Estimates, from a fitted model

Columns: ML-estimated compression modulus [GPa]; ML-estimated thermal conductivity κ [W/(m K)]; ML-estimated melting temperature T_m [K]; ML-estimated atomic volume [Å³]
Au0.5Pd0.5Te2 = 52 1.6 940 26
Lu2SrAl2O7 = 188 3.3 2100 11.0
Mo3Sb5.82Te1.18 = 112 3.8 1500 23
SbS = 26.8 1.4 870 25
Ho3CoBi5 = 71 9 1300 26
tetragonal TbNi2O2C (I4/mmm) = 159 16 1600 11.6
NaYbW2O8 = 118 3.3 1700 12.3
Sr(BrO3)2 = 31.9 1.6 780 16.4
Mo3N4 = 308 19 2000 10.2
SrCrF5 = 58 1.6 1300 14.1
N5O6 = 7.6 2.5 250 13.5
Tb6Zr6WSeS22 = 79 1.2 1700 21
Bi2GeO4 = 67 1.4 1200 15.7
ScB66 = 206 61 2200 7.6
BaZn2AgF7 = 67 1.2 1000 13.7
Nb3C = 218 22 2400 14.9
HfNbAlSb = 128 18 1900 19.2
Sr2YRb3O7 = 57 1.4 1500 18.7
Tm(BO2)3 = 156 6.2 1500 9.5
Y2GePb2SI4 = 24.5 0.56 1000 33
CrAu = 139 42 1700 15.8
Ca8Fe3H22 = 57 3.6 1300 10.1
BaHfZrO5 = 136 2.5 2600 14.4
SmAsO3 = 108 2.3 1400 13.7